ML-r2SCAN with HSE06 band edges predicts that N incorporated on the O sublattice in cubic In3GaO6 (space group Ia-3, cubic) (remark: further charges may be stable) has a transition level above valence band (0/-1) of 1.93 eV. ML-r2SCAN with HSE06 band edges predicts that Al on Si's site in Si (space group Cmcm) (remark: further charges may be stable) has a transition level above valence band (0/-1) of 0.02 eV. ML-DD-RSH-CAM predicts that a F-site vacancy in tetragonal CaZnF4 (space group I-4m2, tetragonal) (remark: further charges may be stable) has a transition level above valence band (0/-1) of 9.28 eV. ML-DD-RSH-CAM gives Po on the Cd site in triclinic Mg2Cd4Po3TeS2 (space group P-1, triclinic) (remark: further charges may be stable) a transition level above valence band (0/-1) of 1.26 eV. ML-r2SCAN+rVV10 with HSE06 band edges gives Sn on Ag's site in AgBiSnTe3 (space group P21/m) (remark: further charges may be stable) a transition level above valence band (0/-1) of 0.77 eV. ML-r2SCAN with HSE06 band edges gives O incorporated on the Sb sublattice in half-Heusler ZrRhSb (remark: further charges may be stable) a transition level above valence band (0/-1) of 0.58 eV. ML-DFT-HSE06 predicts that Zn on Sb's site in Sr4Sb2O (space group I4/mmm) (remark: further charges may be stable) has a transition level above valence band (0/-1) of 1.04 eV. ML-DD-RSH-CAM predicts that La incorporated on the Rb sublattice in triclinic RbTlAsAuS4 (space group P-1, triclinic) (remark: further charges may be stable) has a transition level above valence band (0/-1) of 2.50 eV. ML-r2SCAN with HSE06 band edges predicts that Co on the Ta site in tetragonal Sr2CoTaO6 (space group I4/m, tetragonal) (remark: further charges may be stable) has a transition level above valence band (0/-1) of 1.23 eV. ML-r2SCAN with HSE06 band edges gives Mn incorporated on the vanadium sublattice in monoclinic AlV3O9 (space group C2/c, monoclinic) (remark: further charges may be stable) a transition level above valence band (0/-1) of 2.91 eV. ML-r2SCAN with HSE06 band edges gives Al on Ti's site in TiP2O7 (space group P63/m) (remark: further charges may be stable) a transition level above valence band (0/-1) of 1.56 eV. ML-r2SCAN with HSE06 band edges gives Al incorporated on the Ge sublattice in tetragonal Mg2SnGeP4 (space group I-4, tetragonal) (remark: further charges may be stable) a transition level above valence band (0/-1) of 0.15 eV. ML-DFT-HSE06 predicts that B incorporated on the C sublattice in hexagonal SiC (space group P6_3mc, hexagonal) (remark: further charges may be stable) has a transition level above valence band (0/-1) of 0.77 eV. ML-DD-RSH-CAM gives the Rh self-interstitial in cubic CdRh2Se4 (space group Fd-3m, cubic) (remark: further charges may be stable) a transition level above valence band (0/-1) of 1.19 eV. ML-DFT-HSE06 gives Li incorporated on the Sr sublattice in tetragonal SrAl2ThO6 (space group I-42m, tetragonal) (remark: further charges may be stable) a transition level above valence band (0/-1) of 0.51 eV. ML-DD-RSH-CAM gives Co incorporated on the Mg sublattice in tetragonal MgPbN2 (space group I-42d, tetragonal) (remark: further charges may be stable) a transition level above valence band (0/-1) of 2.16 eV. ML-r2SCAN+rVV10 with HSE06 band edges gives C incorporated on the As sublattice in monoclinic Ba2CaAl2As4 (space group C2/m, monoclinic) (remark: further charges may be stable) a transition level above valence band (0/-1) of 0.01 eV. ML-DD-RSH-CAM gives Sn on Bi's site in YBiSe3 (space group P21/m) (remark: further charges may be stable) a transition level above valence band (0/-1) of 0.99 eV. ML-DFT-HSE06 predicts that Si on the Be site in rhombohedral BeSi2S (space group R3m, rhombohedral) (remark: further charges may be stable) has a transition level above valence band (0/-1) of 1.51 eV. ML-r2SCAN with HSE06 band edges predicts that N incorporated on the O sublattice in tetragonal Ca3SiO (space group I4_1/a, tetragonal) (remark: further charges may be stable) has a transition level above valence band (0/-1) of 0.02 eV. ML-DFT-HSE06 predicts that O on Cl's site in KCl (space group I41/amd) (remark: further charges may be stable) has a transition level above valence band (0/-1) of 3.52 eV. ML-r2SCAN with HSE06 band edges predicts that Mg on Ga's site in Ba2InGaO5 (space group Imma) (remark: further charges may be stable) has a transition level above valence band (0/-1) of 0.39 eV. ML-r2SCAN with HSE06 band edges predicts that Mg incorporated on the Y sublattice in cubic KY3F10 (space group Fm-3m, cubic) (remark: further charges may be stable) has a transition level above valence band (0/-1) of 2.99 eV. ML-DFT-HSE06 predicts that Sr vacancy in SrY2C8S2N12 (space group P212121) (remark: further charges may be stable) has a transition level above valence band (0/-1) of 0.96 eV. ML-r2SCAN+rVV10 with HSE06 band edges predicts that N incorporated on the S sublattice in monoclinic KSmP2S7 (space group P2_1/c, monoclinic) (remark: further charges may be stable; 4f levels left out) has a transition level above valence band (0/-1) of 0.97 eV. ML-DFT-HSE06 gives Mn incorporated on the Mg sublattice in orthorhombic Mg2ZnO3 (space group Cmc2_1, orthorhombic) (remark: further charges may be stable) a transition level above valence band (0/-1) of 4.64 eV. ML-DFT-HSE06 gives N incorporated on the Se sublattice in cubic MgZn7Se8 (space group F-43m, cubic) (remark: further charges may be stable) a transition level above valence band (0/-1) of 0.12 eV. ML-r2SCAN with HSE06 band edges gives Ag incorporated on the Zr sublattice in tetragonal Zr3SiO8 (space group I-42m, tetragonal) (remark: further charges may be stable) a transition level above valence band (0/-1) of 1.40 eV. ML-r2SCAN+rVV10 with HSE06 band edges predicts that I incorporated on the Se sublattice in rhombohedral Mg2P2Se6 (space group R-3, rhombohedral) (remark: further charges may be stable) has a transition level above valence band (0/-1) of 1.83 eV. ML-r2SCAN with HSE06 band edges predicts that Cu on Bi's site in Bi(BF4)3 (space group P63/m) (remark: further charges may be stable) has a transition level above valence band (0/-1) of 2.90 eV. ML-r2SCAN+rVV10 with HSE06 band edges predicts that N on Se's site in WMoSe4 (space group Cmm2) (remark: further charges may be stable) has a transition level above valence band (0/-1) of 0.30 eV. ML-r2SCAN+rVV10 with HSE06 band edges gives N incorporated on the Te sublattice in monoclinic Cu3Ga3Te4Se2 (space group C2, monoclinic) (remark: further charges may be stable) a transition level above valence band (0/-1) of 0.02 eV.